Approximate values from a learned model for materials that may not exist (not simulated directly):

We ran ML-r²SCAN+U shifted to the HSE06 gap on Ac1 Ir1 Ni1 O6 [No. 149] and found that its direct absorption at 589 nm is 19.6 per μm. When As1 Mn1 O6 Pt1 [No. 7] is calculated with ML-r²SCAN+U shifted to the HSE06 gap, the direct absorption at 589 nm is 8.0 per μm. When Ba1 F8 Pb1 Sr2 [No. 166] is calculated with ML-r²SCAN shifted to the HSE06 gap, the direct absorption at 589 nm is 0.0 per μm. We ran ML-r²SCAN shifted to the HSE06 gap on Co3 Nb3 Np1 O15 [No. 13] and found that its direct absorption at 589 nm is 0.1 per μm. We ran ML-r²SCAN+rVV10 shifted to the HSE06 gap on ordered K$_{0.5}$Na$_{0.5}$InCl$_{4}$ [No. 82] and found that its direct absorption at 589 nm is 0.0 per μm. We ran ML-r²SCAN+rVV10 shifted to the HSE06 gap on Am1 Cl6 Fr2 [No. 139] and found that its direct absorption at 589 nm is 1.5 per μm. We ran ML-r²SCAN shifted to the HSE06 gap on In7 Mo7 N24 Pd1 V1 [No. 5] and found that its direct absorption at 589 nm is 3.9 per μm. When Ge1 O1 [No. 186] is calculated with ML-r²SCAN+U shifted to the HSE06 gap, the direct absorption at 589 nm is 0.0 per μm.